Machine-learning estimates for possibly hypothetical materials (not calculations):

With ML-r2SCAN+rVV10 with HSE06 band edges, we obtain for monolayer PtTe2 on PtTe (remark: this method failed a lab check) an electron barrier of 0.8 eV.
With ML-r2SCAN+rVV10 with HSE06 band edges, we obtain for Ag (111)/MoSe2 monolayer (remark: this method failed a lab check) an electron barrier of 0.5 eV.
With ML-r2SCAN+rVV10 with HSE06 band edges, we obtain for monolayer arsenene on Hf(0001) (remark: this method failed a lab check) an electron barrier of 1.1 eV.
Calculations on Ir (111)/PtS2 monolayer with ML-r2SCAN+rVV10 with HSE06 band edges (remark: this method failed a lab check) yield an electron barrier of 1.3 eV.
With ML-r2SCAN+rVV10 with HSE06 band edges, we obtain for monolayer HfSe2 on 1T-TaSe2 (remark: this method failed a lab check) an electron barrier of 0.3 eV.
With ML-r2SCAN+rVV10 with HSE06 band edges, we obtain for PtTe2/MoSe2 monolayer (remark: this method failed a lab check) an electron barrier of 0.6 eV.
Calculations on monolayer WSi2N4 on Ag(110) with ML-r2SCAN+rVV10 with HSE06 band edges (remark: this method failed a lab check) yield an electron barrier of 0.5 eV.
Calculations on ZrSiTe/MoSe2 monolayer with ML-r2SCAN+rVV10 with HSE06 band edges (remark: this method failed a lab check) yield an electron barrier of 1.2 eV.
With ML-r2SCAN+rVV10 with HSE06 band edges, we obtain for Sb (01-12)/BiOCl monolayer (remark: this method failed a lab check) an electron barrier of -0.2 eV.
With ML-r2SCAN+rVV10 with HSE06 band edges, we obtain for monolayer Bi2Te3 on Pt(100) (remark: this method failed a lab check) an electron barrier of -0.4 eV.
With ML-r2SCAN+rVV10 with HSE06 band edges, we obtain for monolayer HfSe2 on Ru(11-20) (remark: this method failed a lab check) an electron barrier of 0.4 eV.
With ML-r2SCAN+rVV10 with HSE06 band edges, we obtain for Rh (110)/TiS3 monolayer (remark: this method failed a lab check) an electron barrier of 0.2 eV.
With ML-r2SCAN+rVV10 with HSE06 band edges, we obtain for TiN (110)/PtSe2 monolayer (remark: this method failed a lab check) an electron barrier of 0.8 eV.
With ML-r2SCAN+rVV10 with HSE06 band edges, we obtain for Fe (110)/BiOCl monolayer (remark: this method failed a lab check) an electron barrier of -0.4 eV.
Calculations on Au (110)/Bi2Te3 monolayer with ML-r2SCAN+rVV10 with HSE06 band edges (remark: this method failed a lab check) yield an electron barrier of -0.7 eV.
Calculations on monolayer h-BN on Co(0001) with ML-r2SCAN+rVV10 with HSE06 band edges (remark: this method failed a lab check) yield an electron barrier of 2.1 eV.
With ML-r2SCAN+rVV10 with HSE06 band edges, we obtain for Ti (0001)/SnO monolayer (remark: this method failed a lab check) an electron barrier of 1.6 eV.
Calculations on Tl (0001)/BiOCl monolayer with ML-r2SCAN+rVV10 with HSE06 band edges (remark: this method failed a lab check) yield an electron barrier of -0.4 eV.
With ML-r2SCAN+rVV10 with HSE06 band edges, we obtain for Cd (0001)/PtSe2 monolayer (remark: this method failed a lab check) an electron barrier of 0.6 eV.
With ML-r2SCAN+rVV10 with HSE06 band edges, we obtain for Ru (10-10)/PtS2 monolayer (remark: this method failed a lab check) an electron barrier of 1.6 eV.
Calculations on Pd (100)/MoSe2 monolayer with ML-r2SCAN+rVV10 with HSE06 band edges (remark: this method failed a lab check) yield an electron barrier of 1.0 eV.
Calculations on TiSe2/PtS2 monolayer with ML-r2SCAN+rVV10 with HSE06 band edges (remark: this method failed a lab check) yield an electron barrier of 1.2 eV.
Calculations on Cd (0001)/α-In2Se3 monolayer (octahedral In down) with ML-r2SCAN+rVV10 with HSE06 band edges (remark: this method failed a lab check) yield an electron barrier of -0.6 eV.
With ML-r2SCAN+rVV10 with HSE06 band edges, we obtain for Pd (100)/Bi2Te3 monolayer (remark: this method failed a lab check) an electron barrier of -0.4 eV.